Ti2AlN(0001) on top of ScAl3(111) was studied in ML-r2SCAN+rVV10, where its Φ(Ti2AlN) − Φ(ScAl3) equals 0.46 eV.
LaZn(100) on top of TbAs(100) was studied in ML-r2SCAN+rVV10, where its Φ(LaZn) − Φ(TbAs) equals -0.23 eV.
Within ML-r2SCAN+rVV10, TaN(10-10) (P-6m2) on top of TiRe(110) is found to have a Φ(TaN) − Φ(TiRe) of 0.74 eV.
P6/mmm YbSi2(11-20) on P63/mmc Ti3Al(0001) was studied in ML-r2SCAN+rVV10, where its Φ(YbSi2) − Φ(Ti3Al) equals -0.27 eV.
I-42m V3S(110) on Fm-3m Au(100) was studied in ML-r2SCAN+rVV10, where its Φ(V3S) − Φ(Au) equals -1.54 eV.
Within ML-r2SCAN+rVV10, C2/c Pd5B2(100) on P63/mmc MnBi(10-10) is found to have a Φ(Pd5B2) − Φ(MnBi) of 0.22 eV.
Pnma NiGe(001) on Im-3m K(100) was studied in ML-r2SCAN+rVV10, where its Φ(NiGe) − Φ(K) equals 2.43 eV.
Within ML-r2SCAN+rVV10, YPt2(110) on top of Zr5Te4(110) is found to have a Φ(YPt2) − Φ(Zr5Te4) of 0.83 eV.
Within ML-r2SCAN+rVV10, MoP(0001) on top of Al(111) is found to have a Φ(MoP) − Φ(Al) of 0.16 eV.
In(101) on top of Ag(110) was studied in ML-r2SCAN+rVV10, where its Φ(In) − Φ(Ag) equals -0.24 eV.
Fm-3m ThSe(100) on P21/m MoTe2(001) was studied in ML-r2SCAN+rVV10, where its Φ(ThSe) − Φ(MoTe2) equals -2.10 eV.
P42/mnm TaO2(110) on C2/m Ni3Sn4(001) was studied in ML-r2SCAN+rVV10, where its Φ(TaO2) − Φ(Ni3Sn4) equals -0.39 eV.
Within ML-r2SCAN+rVV10, MgCu2(100) on top of ZrW2(100) is found to have a Φ(MgCu2) − Φ(ZrW2) of 0.26 eV.
HfGe2(010) on top of cubic TaN(100) was studied in ML-r2SCAN+rVV10, where its Φ(HfGe2) − Φ(TaN) equals 1.01 eV.
Within ML-r2SCAN+rVV10, I4/m Ti5Te4(100) on Fm-3m Fe3Si(100) is found to have a Φ(Ti5Te4) − Φ(Fe3Si) of -0.32 eV.
LaPd3(100) on top of FeNi(001) was studied in ML-r2SCAN+rVV10, where its Φ(LaPd3) − Φ(FeNi) equals 0.28 eV.
Sb(01-15) on top of PtTe2(0001) was studied in ML-r2SCAN+rVV10, where its Φ(Sb) − Φ(PtTe2) equals -0.31 eV.
Within ML-r2SCAN+rVV10, Y5Si3(0001) on top of 1T'-MoTe2(001) is found to have a Φ(Y5Si3) − Φ(MoTe2) of -2.35 eV.
Co2Si(100) on top of PdGe(111), lattice match 2 was studied in ML-r2SCAN+rVV10, where its Φ(Co2Si) − Φ(PdGe) equals -0.59 eV.
Within ML-r2SCAN+rVV10, P63/mmc Co(0001) on Cmcm ScSi(001) is found to have a Φ(Co) − Φ(ScSi) of 1.46 eV.
MoP(0001) on top of Th(111), lattice match 3 was studied in ML-r2SCAN+rVV10, where its Φ(MoP) − Φ(Th) equals 1.02 eV.
NbSe3(001) on top of V(110) was studied in ML-r2SCAN+rVV10, where its Φ(NbSe3) − Φ(V) equals 0.19 eV.
Fm-3m LaTe(100) on I4/mmm ZrAl3(001) was studied in ML-r2SCAN+rVV10, where its Φ(LaTe) − Φ(ZrAl3) equals -1.43 eV.
I4/mmm In(001) on Fm-3m Cu(111), fit 2 was studied in ML-r2SCAN+rVV10, where its Φ(In) − Φ(Cu) equals -0.90 eV.
Ti8Se3(20-1) on top of HoHg(100) was studied in ML-r2SCAN+rVV10, where its Φ(Ti8Se3) − Φ(HoHg) equals 0.16 eV.
Fm-3m Ag(100) on Pnma HfSi(210) was studied in ML-r2SCAN+rVV10, where its Φ(Ag) − Φ(HfSi) equals 0.09 eV.
I41/amd Sn(101) on Fm-3m SiC(100) was studied in ML-r2SCAN+rVV10, where its Φ(Sn) − Φ(SiC) equals -0.42 eV.
Within ML-r2SCAN+rVV10, NbPd3(001) on top of NbP(001) is found to have a Φ(NbPd3) − Φ(NbP) of 0.53 eV.
Within ML-r2SCAN+rVV10, Fm-3m TiC(100) on I4/mcm CuAl2(211) is found to have a Φ(TiC) − Φ(CuAl2) of 0.14 eV.
Within ML-r2SCAN+rVV10, Zr3O(10-11) on top of HfTe3(001), lattice match 2 is found to have a Φ(Zr3O) − Φ(HfTe3) of -1.62 eV.
TaN(11-20) (P-62m) on top of Mo3Al2C(100) was studied in ML-r2SCAN+rVV10, where its Φ(TaN) − Φ(Mo3Al2C) equals 1.66 eV.
Within ML-r2SCAN+rVV10, ZrRu(111) on top of Cu(100) is found to have a Φ(ZrRu) − Φ(Cu) of -0.45 eV.